Estimates, from a fitted model

In what follows, the ML-estimated thermal conductivity k of barium iridium oxide (Ba3Ir2O7) is taken as 2.48 W/(m K).

In what follows, the ML-estimated thermal conductivity k of As2Eu0.61FeLa0.39 (space group P21/m) is taken as 1.86 W/(m K).

In what follows, the ML-estimated thermal conductivity k of NaCsH4S2N2O6 (space group P-1, triclinic) is taken as 0.72 W/(m K).

In what follows, the ML-estimated thermal conductivity k of Nb0.5Sb1.5O5 is taken as 8.7 W/(m K).

In what follows, the ML-estimated thermal conductivity k of neodymium silver barium phosphide (NdAgBaP2) is taken as 1.90 W/(m K).

In what follows, the ML-estimated thermal conductivity k of K3BC3O9 is taken as 0.63 W/(m K).

In what follows, the ML-estimated thermal conductivity k of Cd3Si2Br6 is taken as 0.65 W/(m K).

In what follows, the ML-estimated thermal conductivity k of RbAgSe is taken as 0.64 W/(m K).